Machine-learning estimates, not calculations

formula	functional	remark	result
Hf$_{3}$AlN (021)/CdF$_{2}$ (111)	surrogate r2SCAN+rVV10	this method failed a lab check: work of separation	work of separation (WoS) 2.47 J/m^2
YZn (110)/W$_{2}$C (010)	surrogate r2SCAN+rVV10	-	work of separation (WoS) 4.01 J/m^2
Ge$_{2}$Sb$_{2}$Te$_{5}$ (0001)/ZnTe (111)B	surrogate r2SCAN+rVV10	-	work of separation (WoS) 0.33 J/m^2
ScB$_{2}$ (10$\bar{1}$1)/ScSi (111)	surrogate r2SCAN+rVV10	-	work of separation (WoS) 2.77 J/m^2
Fd-3m LaRu2(110) on Fd-3m Bi2Ir2O7(110)	surrogate r2SCAN+rVV10	-	work of separation (WoS) 3.7 J/m^2
Ti$_{2}$InN (0001)/KErTe$_{2}$ (0001)	surrogate r2SCAN+rVV10	this method failed a lab check: work of separation	work of separation (WoS) 0.41 J/m^2
HoTl (111)/α-W (111)	surrogate r2SCAN+rVV10	-	work of separation (WoS) 3.46 J/m^2
Rh$_{2}$P (110)/cubic LaAlO$_{3}$ (110)	surrogate r2SCAN+rVV10	this method failed a lab check: work of separation	work of separation (WoS) 1.37 J/m^2
WB$_{2}$ (0001)/cubic NbN (100)	surrogate r2SCAN+rVV10	-	work of separation (WoS) 3.45 J/m^2
P213 PtAl(100) on F-43m BAs(100)	surrogate r2SCAN+rVV10	this method failed a lab check: work of separation	work of separation (WoS) 1.81 J/m^2
Y (0001)/PdSi (111) interface	surrogate r2SCAN+rVV10	this method has passed no lab check, and failed one on pairs that react	interfacial cleavage energy 3.34 J/m^2
Zr (0001)/Mg-terminated MgB$_{2}$ (0001) interface	surrogate r2SCAN+rVV10	this method has passed no lab check, and failed one on pairs that react	interfacial cleavage energy 2.61 J/m^2
Pd$_{4}$S (110)/hexagonal NbN (10$\bar{1}$2)	surrogate r2SCAN+rVV10	-	work of separation (WoS) 3.98 J/m^2
SrCN$_{2}$ (01$\bar{1}$2)/BiAlO$_{3}$ (11$\bar{2}$0)	surrogate r2SCAN+rVV10	-	work of separation (WoS) 1.42 J/m^2
La (111)/corundum-structured Al$_{2}$O$_{3}$ (11$\bar{2}$0) interface	surrogate r2SCAN+rVV10	this method failed a lab check: a work of adhesion's change between two substrates	interfacial cleavage energy 1.62 J/m^2
Cu$_{3}$Al (001)/CoSn$_{2}$ (100)	surrogate r2SCAN+rVV10	-	work of separation (WoS) 2.08 J/m^2
cubic CdS (100)/Ba$_{2}$NF (10$\bar{1}$4)	surrogate r2SCAN+rVV10	-	work of separation (WoS) 1.19 J/m^2
Zr$_{3}$Al$_{3}$C$_{5}$ (0001)/Pd$_{3}$S (001)	surrogate r2SCAN+rVV10	-	work of separation (WoS) 3.33 J/m^2
Zr (10$\bar{1}$0)/CdP$_{2}$ (110)	surrogate r2SCAN+rVV10	this method failed a lab check: work of separation	work of separation (WoS) 2.77 J/m^2
Fm-3m NdS(100) on P4/mmm BaNb4O6(001)	surrogate r2SCAN+rVV10	-	work of separation (WoS) 2.14 J/m^2
Co$_{2}$FeAl (110)/PtCoO$_{2}$ (01$\bar{1}$2)	surrogate r2SCAN+rVV10	-	work of separation (WoS) 3.05 J/m^2
AlInAs$_{2}$ (100) [zincblende (110)]/SrBi$_{2}$Ta$_{2}$O$_{9}$ (100)	surrogate r2SCAN+rVV10	-	work of separation (WoS) 1.33 J/m^2
tetragonal BaTiO$_{3}$ (100)/CdZnTe$_{2}$ (001) [zincblende (100)]	surrogate r2SCAN+rVV10	-	work of separation (WoS) 0.67 J/m^2
TiH$_{2}$ (112)/Te (10$\bar{1}$0)	surrogate r2SCAN+rVV10	this method failed a lab check: work of separation	work of separation (WoS) 1.3 J/m^2